Estimates from a network trained on simulations for possibly hypothetical materials (not calculations).

With ML-r2SCAN+rVV10, we obtain for a Fe (110) contact to ML GaSe a unrelaxed work of separation of 1.07 J/m².

Calculations on Mn7Rh8Al5 (1 0 0) (space group P4/mmm, #123) with ML-DFT (r2SCAN) yield a surface energy of 2.06 J/m2.

With ML-r2SCAN+rVV10 with HSE06 band edges, we obtain for tetragonal GeO2 (100) covered by orthorhombic PtGe2 (010) (remark: this method failed a lab check) an electron barrier of -0.05 eV.

With ML-DFT (r2SCAN), we obtain for Ti2Cu3 on Si(001) an interface energy of -0.33 J/m².

With ML-r2SCAN+rVV10, we obtain for melt-quenched amorphous germanium-arsenic-sulfur (26 at.% Ge, 22 at.% As and 52 at.% S) (remark: a learned potential made the glass) a formation energy of -0.17 eV/atom.

With ML-r2SCAN+rVV10, we obtain for Cr2VSe9 (1 0 0) (space group P21/m, #11) a surface energy of 0.27 J/m2.

With ML-r2SCAN+rVV10 with HSE06 band edges, we obtain for a ZrSiTe contact to ML GaS (remark: this method failed a lab check) an electron barrier of 1.33 eV.

Calculations on Ac2TeSe2 (space group P-1) with ML-r2SCAN+rVV10 yield an electron effective mass of 0.63 m_e.

Calculations on amorphous Pb50Ta24Sn14Al12 oxide with ML-r2SCAN+rVV10 (remark: a learned potential made the glass) yield a density of 7.55 g/cm³.

Calculations on TaC on top of CdTe (001) with ML-DFT (r2SCAN) yield an interface energy of 1.35 J/m².

With ML-HSE06 + SOC, we obtain for the In0.5Ga0.5P–In0.3125Ga0.6875P heterointerface, coherently strained to (110)-oriented GaAs0.25P0.75 (remark: this method failed a lab check) an electron barrier from the first layer into the second of 0.13 eV.

Calculations on Cd2I3Br (space group P-3m1, #164) with ML-r2SCAN+rVV10 yield an electron effective mass of 0.41 m_e.

With ML-hybrid DFT (HSE06), we obtain for melt-quenched amorphous Ge-Ta-O (cation ratio Ge:Ta = 75:25) (remark: a learned potential made the glass) a predicted gap with tail states of 4.88 eV.

Calculations on the B–Au antisite pair in FeAuB (space group Cmcm, #63) (charge: 0) with ML-DFT (r2SCAN) yield an energy to exchange two nearby atoms of 3.46 eV.

With ML-HSE06 + SOC, we obtain for Hg0.3125Cd0.6875Se0.375Te0.625/Cd0.9375Mg0.0625Te on CdTe(001) (remark: this method failed a lab check) an electron barrier from the first layer into the second of 0.74 eV.

Calculations on monolayer HfSe2 on Ti3C2Cl2 with ML-r2SCAN+rVV10 yield a unrelaxed work of separation of 0.24 J/m².

With ML-DFT (r2SCAN), we obtain for RbSnIO6 (space group P6322) a formation energy of -1.16 eV/atom.

With ML-r2SCAN with HSE06 band edges, we obtain for Sc3CoC4 on AlN(10-10) (remark: this method failed a lab check) an electron barrier of 2.56 eV.

Calculations on Cd(0001) on ScPO4(100) (zircon structure) with ML-r2SCAN+rVV10 (remark: this method failed a lab check) yield a work of separation of 0.41 J/m².

With ML-DFT (r2SCAN), we obtain for Hf4Th2Ga3Si5 (space group P-1, #2) a bulk modulus of 123 GPa.

Calculations on Hf4CuSi4 on top of GaP (001) with ML-r2SCAN with HSE06 band edges (remark: this method failed a lab check) yield an electron barrier of 1.01 eV.

With ML-r2SCAN+rVV10 with HSE06 band edges, we obtain for a Ni (111) contact to ML MoSSe (S side down) (remark: this method failed a lab check) an electron barrier of 0.66 eV.

Calculations on ZrSb(AsO4)3 (space group R-3) with ML-DFT (r2SCAN) yield a bulk modulus of 45.2 GPa.

Calculations on Nb6SnGeC2 (space group Cmc21, #36) with ML-DFT (r2SCAN) (remark: without LO-TO splitting) yield a highest zone-center phonon of 620 cm-1.